Formula; Symmetry; Theory; Vibrational zero-point energy [meV/atom]
BRhTeO6; P312, trigonal; ML-r²SCAN; 93
LiBaLaS3; Pnma, orthorhombic; ML-r2SCAN+rVV10; 35